According to ML-r2SCAN with hybrid band edges, an a-Ti₀.₈Lu₀.₂O₁.₉ gate dielectric on GaN (remark: a learned potential made the glass; this method failed a lab check) has an electron barrier height of 0.71 eV. At the ML-r2SCAN with hybrid band edges level, an a-Nd₀.₆Sc₀.₄O₁.₂₉N₀.₁₄ gate dielectric on 4H-SiC (remark: a learned potential made the glass; this method failed a lab check; 4f levels left out) shows an electron barrier height of 0.12 eV. At the ML-r2SCAN with hybrid band edges level, an a-Hf₀.₇Er₀.₃O₁.₇ gate dielectric on GaN (remark: a learned potential made the glass; this method failed a lab check; 4f levels left out) shows an electron barrier height of 1.73 eV. According to ML-r2SCAN with hybrid band edges, amorphous Pr2Ti2O7 on Si (remark: a learned potential made the glass; this method failed a lab check; 4f levels left out) has an electron barrier height of 1.12 eV.